A fitted model's guesses for known or invented materials:

- Sc5AuZn4 in P4/mmm, (100) surface: ML-RPBE adsorption energy of OH by RPBE -2.14 eV
- Hf3ZrN in Pm, (010) surface: an ML model of the study of adsorption in HSE06+D4 (starting from r²SCAN's structures) adsorption energy of H by HSE06+D4 -1.35 eV
- (001)-oriented monoclinic PtZn2 surface in C2/m, no. 12: an ML model of the study of adsorption in HSE06+D4 (starting from r²SCAN's structures) adsorption energy of N by HSE06+D4 1.61 eV
- (10-10)-oriented hexagonal Zn2InSbO5 surface in P63/mmc, no. 194: an ML model of the study of adsorption in HSE06+D4 (starting from r²SCAN's structures) adsorption energy of H by HSE06+D4 0.07 eV
- Ca2Ni2Sb in C2/c, (11-1) surface: an ML model of the study of adsorption in HSE06+D4 (starting from r²SCAN's structures) adsorption energy of OH by HSE06+D4 -1.88 eV
- (001)-oriented orthorhombic Ba3Ag4Ga4 surface in Immm, no. 71: an ML model of the study of adsorption in HSE06+D4 (starting from r²SCAN's structures) adsorption energy of H by HSE06+D4 -0.40 eV
- (111)-oriented cubic Ni3PtAs surface in Pm-3m, no. 221: ML-r²SCAN adsorption energy of CO by r2SCAN -1.97 eV
- (001)-oriented monoclinic DyMnNb5Ge4 surface in P2, no. 3: an ML model of the study of adsorption in HSE06 (starting from r²SCAN's structures) adsorption energy of N by HSE06 -1.76 eV
- (211)-oriented tetragonal TmV4P2 surface in P42/mnm, no. 136: ML-RPBE adsorption energy of H by RPBE -1.07 eV
- Rb2MnSe3 in Cmcm, (100) surface: ML-r²SCAN adsorption energy of OH by r2SCAN 0.63 eV
- (110)-oriented monoclinic Ce2BeAg4SeS6 surface in P21/c, no. 14: an ML model of the study of adsorption in HSE06+D4 (starting from r²SCAN's structures) adsorption energy of O by HSE06+D4 1.17 eV
- (203)-oriented tetragonal Ti3Ag2Ge3 surface in P42/nmc, no. 137: ML-RPBE adsorption energy of Cl by RPBE -1.81 eV
- (111)-oriented cubic Li3B3C20 surface in Pm-3n, no. 223: ML-RPBE adsorption energy of N by RPBE -0.18 eV
- NiPdCuAl in F-43m, (110) surface: ML-RPBE adsorption energy of O by RPBE -0.04 eV
- (01-18)-oriented trigonal TmYBi2 surface in P-3m1, no. 164: ML-r²SCAN adsorption energy of H by r2SCAN 0.40 eV
- La2Si2O7 in C2/m, (110) surface: ML-RPBE adsorption energy of CO by RPBE -0.16 eV
- (111)-oriented cubic HfO2 surface in Pa-3, no. 205: an ML model of the study of adsorption in HSE06+D4 (starting from r²SCAN's structures) adsorption energy of H by HSE06+D4 1.09 eV
- Ni26Zn8N9 in Amm2, (001) surface: ML-r²SCAN adsorption energy of HCOO by r2SCAN -1.27 eV
- (0001)-oriented rhombohedral ZrVC2 surface in R-3m, no. 166: ML-RPBE adsorption energy of N by RPBE -1.09 eV
- (11-1)-oriented monoclinic CsUO3Br surface in P21/m, no. 11: ML-RPBE adsorption energy of C by RPBE 4.79 eV
- (0001)-oriented rhombohedral MnPd2Al4 surface in R-3m, no. 166: ML-r²SCAN adsorption energy of H by r2SCAN -0.25 eV
- (20-1)-oriented monoclinic Ba3CuBi surface in C2/m, no. 12: ML-r²SCAN adsorption energy of OH by r2SCAN -2.23 eV
- (310)-oriented tetragonal SrMo2O4 surface in P4/mbm, no. 127: an ML model of the study of adsorption in HSE06 (starting from r²SCAN's structures) adsorption energy of C by HSE06 2.55 eV
- (100)-oriented triclinic In2NbO3 surface in P1, no. 1: ML-RPBE adsorption energy of H by RPBE 0.20 eV
- (001)-oriented tetragonal Ga8Ge surface in I4/mmm, no. 139: ML-BEEF-vdW, on RPBE's structures adsorption energy of COOH by BEEF-vdW 0.14 eV
- (100)-oriented monoclinic RuVTe3 surface in P21/m, no. 11: ML-r²SCAN adsorption energy of N by r2SCAN 1.54 eV
- Ta2Co3Ga in P63/mmc, (10-12) surface: an ML model of the study of adsorption in HSE06 (starting from r²SCAN's structures) adsorption energy of H2O by HSE06 -0.91 eV
- (110)-oriented tetragonal MnB surface in I41/amd, no. 141: an ML model of the study of adsorption in HSE06+D4 (starting from r²SCAN's structures) adsorption energy of O by HSE06+D4 -0.52 eV
- La3InSb in P-6m2, (10-11) surface: ML-RPBE adsorption energy of H by RPBE -0.83 eV
- (031)-oriented orthorhombic OsPt2 surface in Immm, no. 71: ML-RPBE adsorption energy of H by RPBE -0.34 eV
- (10-12)-oriented hexagonal TiScB4 surface in P6/mmm, no. 191: an ML model of the study of adsorption in HSE06+D4 (starting from r²SCAN's structures) adsorption energy of H by HSE06+D4 -1.27 eV
- (001)-oriented cubic TiMo surface in Pm-3m, no. 221: an ML model of the study of adsorption in HSE06+D4 (starting from r²SCAN's structures) adsorption energy of H by HSE06+D4 -1.11 eV